Estimates, from a fitted model

# ML-estimated Poisson ratio; ML-estimated point of fusion [K]; ML-estimated thermal conductivity [W/(m K)]
Tm2Zr9Cr2Si3C9 = 0.21 2560 8.7
Dy0.1Nd0.9Fe2Al10 = 0.22 1412 5.2
Al0.87Pt3.13 = 0.35 1777 18.3
Sn0.94Sb0.06O2 = 0.29 1982 44.4
LiRuF5 = 0.26 744 1.96
SmS0.994O0.006 = 0.26 2427 15.0
Na2V3H27N8 = 0.27 555 2.14
Mg0.92Ru4As6Sn6 (space group No. 204) = 0.29 1339 2.93